| Compound | Symmetry | Case | Theory | Remark | Result |
|---|---|---|---|---|---|
| CaPd2O5 | Pbam | Lu on Pd's site, in the growth that favours it most | ML-r2SCAN with HSE06 band edges | further charges may be stable | ΔHf (EF = E_VBM + Eg/2) 2.14 eV |
| rhombohedral MgGeTe₂ | R3̄m, No. 166 | P incorporated on the Te sublattice, in the growth that favours it most | ML-r2SCAN+rVV10 with HSE06 band edges | further charges may be stable | ΔHf (EF = E_VBM + Eg/2) 0.32 eV |
| rhombohedral Cr₃ScMg₂S₈ | R3̄m, No. 166 | Cr-site vacancy, in the growth that favours it most | ML-r2SCAN with HSE06 band edges | further charges may be stable | ΔHf (EF = E_VBM + Eg/2) 2.81 eV |
| monoclinic Sn₃Zn₃Cu₆Se₄S₈ | Cm, No. 8 | Al incorporated on the Sn sublattice, in the growth that favours it most | ML-r2SCAN with HSE06 band edges | further charges may be stable | ΔHf (EF = E_VBM + Eg/2) 0.36 eV |
| monoclinic TaYLa₂O₇ | Pm, No. 6 | La-site vacancy, in the growth that favours it most | ML-r2SCAN+rVV10 with HSE06 band edges | further charges may be stable | ΔHf (EF = E_VBM + Eg/2) 0.67 eV |
| monoclinic BiS₂ | C2/m, No. 12 | Hf incorporated on the Bi sublattice | an ML model of the study of a defect (r2SCAN+rVV10, against HSE06's band edges, with one trapped carrier's self-interaction removed) | further charges may be stable | E_f(defect) at EF = (EV + EC)/2 for the most favorable chemical potentials 1.35 eV |
| Mg2Si | Fm-3m | interstitial O | an ML model of the study of a defect (r2SCAN, against HSE06's band edges) | further charges may be stable | E_f(defect) at EF = (EV + EC)/2 for the most favorable chemical potentials 2.07 eV |
| triclinic HgMnAgSiSe₄ | P1, No. 1 | Hg-site vacancy, in the growth that favours it most | ML-r2SCAN with HSE06 band edges | further charges may be stable | ΔHf (EF = E_VBM + Eg/2) 0.55 eV |
| monoclinic FeVTl₂Se₂S₂O₁₈ | C2/m, No. 12 | Mn incorporated on the vanadium sublattice, in the growth that favours it most | ML-r2SCAN with HSE06 band edges | further charges may be stable | ΔHf (EF = E_VBM + Eg/2) 1.33 eV |
| monoclinic BeSiAsP | Cc, No. 9 | Zn incorporated on the Si sublattice, in the growth that favours it most | ML-r2SCAN with HSE06 band edges | further charges may be stable | ΔHf (EF = E_VBM + Eg/2) 0.91 eV |
| orthorhombic SnMgLi₂S₄ | Pmn2₁, No. 31 | Sn-site vacancy, in the growth that favours it most | ML-r2SCAN with HSE06 band edges | further charges may be stable | ΔHf (EF = E_VBM + Eg/2) 2.86 eV |
| SrPbSe2 | I41/amd | Pb on Se's site, in the growth that favours it most | ML-r2SCAN+rVV10 with HSE06 band edges | further charges may be stable | ΔHf (EF = E_VBM + Eg/2) 2.37 eV |
| cubic SnCa₃O | Pm3̄m, No. 221 | Cu incorporated on the Ca sublattice, in the growth that favours it most | ML-r2SCAN with HSE06 band edges | further charges may be stable | ΔHf (EF = E_VBM + Eg/2) 1.15 eV |
| orthorhombic ordered SiSe₀.₅S₀.₅ | Pmc2₁, No. 26 | S antisite on the Si site, in the growth that favours it most | ML-r2SCAN+rVV10 with HSE06 band edges | further charges may be stable | ΔHf (EF = E_VBM + Eg/2) 2.16 eV |
| AgZn2BS4 | Pmn21 | Li on Zn's site | an ML model of the study of a defect (r2SCAN, against HSE06's band edges) | further charges may be stable | E_f(defect) at EF = (EV + EC)/2 for the most favorable chemical potentials -0.43 eV |
| trigonal ZrLi₂N₂ | P3̄m1, No. 164 | C incorporated on the N sublattice, in the growth that favours it most | ML-r2SCAN with HSE06 band edges | further charges may be stable | ΔHf (EF = E_VBM + Eg/2) 1.66 eV |